Estimates for ideal, clean interfaces

crystal, method, remark, result
AlF3(11−20) covered by Mg(0001), surrogate r2SCAN+rVV10, this method failed a lab check: a work of adhesion's change between two substrates, work of separation (WoS) 0.44 J/m2
cubic YPt3(100)/orthorhombic CaSnO3(010) interface, surrogate r2SCAN+rVV10, this method failed a lab check: work of separation, work of interfacial separation 3.57 J/m2
F-43m NiMnSb(110) on P42/mnm GeO2(110), surrogate r2SCAN+rVV10, this method failed a lab check: work of separation, work of interfacial separation 1.19 J/m2
hexagonal WC(10-10)/tetragonal Ti5Te4(110) interface, surrogate r2SCAN+rVV10, -, work of interfacial separation 1.78 J/m2
tetragonal MoO2(101)/hexagonal Ti3Se4(10-10) interface, surrogate r2SCAN+rVV10, -, work of interfacial separation 2.09 J/m2
SrMoO4(001) covered by W(110), surrogate r2SCAN+rVV10, this method failed a lab check: a work of adhesion's change between two substrates, work of separation (WoS) 1.63 J/m2
L12 ThRh3(100)/t-HfO2(001) interface, surrogate r2SCAN+rVV10, this method failed a lab check: work of separation, work of interfacial separation 1.59 J/m2
cubic V3Ge(100)/orthorhombic Rb2PtS2(011) interface, surrogate r2SCAN+rVV10, this method failed a lab check: work of separation, work of interfacial separation 1.01 J/m2
hexagonal Ti2GaC(10-10)/cubic Laves phase LuIr2(110) interface, surrogate r2SCAN+rVV10, -, work of interfacial separation 3.43 J/m2
cubic LiZn(111)/hexagonal Nb2AlC(0001) interface, surrogate r2SCAN+rVV10, -, work of interfacial separation 2.59 J/m2
cubic TaN(100)/P-Ti3AlC(100) interface, surrogate r2SCAN+rVV10, -, work of interfacial separation 3.33 J/m2
trigonal Sb2Te(0001)/cubic CoAl(111) interface, surrogate r2SCAN+rVV10, -, work of interfacial separation 2.83 J/m2
HfC(110) covered by Ag(111), surrogate r2SCAN+rVV10, "this method has passed no lab check, and failed one on pairs that react", work of separation (WoS) 2.66 J/m2
I4/mmm Hf3Te2(001) on P4/mmm CoPt(101), surrogate r2SCAN+rVV10, -, work of interfacial separation 0.97 J/m2
orthorhombic Cu3Ge(001)/body-centered cubic W(110) interface, surrogate r2SCAN+rVV10, -, work of interfacial separation 3.65 J/m2
cubic Ir(100)/trigonal Zr5Te6(10-11) interface, surrogate r2SCAN+rVV10, -, work of interfacial separation 3.06 J/m2